# Machine-learning estimates for materials that may not exist

[ML-r2SCAN+rVV10] RbAu₂Bi₂ intermetallic (#11), (013)-oriented surface: vacuum work function = 3.6 eV